Within ML-r²SCAN, PtNiCo<sub>6</sub> (No. 187) is found to have an estimated band gap of 0.00 eV.

In<sub>5</sub>Y (No. 164) was studied in ML-optB86b-vdW, where its estimated band gap equals 0.00 eV.

V<sub>4</sub>TaNaC<sub>10</sub> (No. 87) was studied in ML-r2SCAN+rVV10, where its estimated band gap equals 0.00 eV.

Within ML-r²SCAN, Zr3NbPd2 (C2/m) is found to have an estimated band gap of 0.00 eV.

As<sub>2</sub>Te<sub>2</sub>S (No. 14) was studied in ML-r²SCAN, where its estimated band gap equals 1.10 eV.

Ga6Si5Ge4O15 (Im-3m) was studied in ML-r²SCAN, where its estimated band gap equals 2.34 eV.

BiTbSe<sub>3</sub> (No. 160) was studied in ML-r²SCAN (remark: 4f levels left out), where its estimated band gap equals 1.49 eV.

Within ML-rev-vdW-DF2, Ca<sub>2</sub>OBr<sub>2</sub> (No. 105) is found to have an estimated band gap of 3.90 eV.